Estimates for ideal, clean interfaces

At the ML-predicted r²SCAN+rVV10 level, the cubic Ir(100)/tetragonal Ba4Sb2O(101) interface (remark: this method failed a lab check: work of separation) shows an interface separation energy of 2.23 J m-2.
At the ML-predicted r²SCAN+rVV10 level, the hexagonal Cd(0001)/cubic BaNbO3(100) interface shows an interface separation energy of 0.97 J m-2.
At the ML-predicted r²SCAN+rVV10 level, the tetragonal TiH2(101)/413 MAX phase AlTi4N3(0001) interface shows an interface separation energy of 3.47 J m-2.
At the ML-predicted r²SCAN+rVV10 level, the CsCl-type SmRh(111)/monoclinic Li3TaO4(001) interface (remark: this method failed a lab check: work of separation) shows an interface separation energy of 1.63 J m-2.
At the ML-predicted r²SCAN+rVV10 level, the trigonal MgAl2C2(10-11)/orthorhombic Ca2SiO4(100) interface shows an interface separation energy of 1.53 J m-2.
At the ML-predicted r²SCAN+rVV10 level, the orthorhombic Ag3Sn(001)/cubic V3Si(100) interface shows an interface separation energy of 2.66 J m-2.
At the ML-predicted r²SCAN+rVV10 level, Cu(111) on a NaF(110) substrate (remark: this method failed a lab check: a work of adhesion's change between two substrates) shows a work of interfacial separation per unit area of 0.54 J m-2.
At the ML-predicted r²SCAN+rVV10 level, Nb(110) on a Mo2N(101) substrate (remark: this method has passed no lab check, and failed one on pairs that react) shows a work of interfacial separation per unit area of 4.69 J m-2.
According to ML-predicted r²SCAN+rVV10, the cubic TmAu(110)/cubic RbBr(100) interface (remark: this method failed a lab check: work of separation) has an interface separation energy of 0.49 J m-2.
According to ML-predicted r²SCAN+rVV10, the α-Ta(110)/bcc Cs(110) interface has an interface separation energy of 0.77 J m-2.
At the ML-predicted r²SCAN+rVV10 level, the orthorhombic LaRh(001)/α-Ta(110) interface shows an interface separation energy of 3.13 J m-2.
At the ML-predicted r²SCAN+rVV10 level, the emplectite BiCuS2(001)/orthorhombic PdSe2(001) interface shows an interface separation energy of 0.34 J m-2.
At the ML-predicted r²SCAN+rVV10 level, P63/mmc Os(10-10) on I-4 BAsO4(100) (remark: this method failed a lab check: work of separation) shows an interface separation energy of 1.86 J m-2.
At the ML-predicted r²SCAN+rVV10 level, Fd-3m MgAl2O4(110) on Ia-3 La2O3(110) shows an interface separation energy of 1.51 J m-2.
At the ML-predicted r²SCAN+rVV10 level, the hexagonal PdTe(10-11)/hexagonal PtSb(10-10) interface shows an interface separation energy of 1 J m-2.
At the ML-predicted r²SCAN+rVV10 level, the orthorhombic PtGe(011)/α-Ti3SiC2(0001) interface shows an interface separation energy of 3.77 J m-2.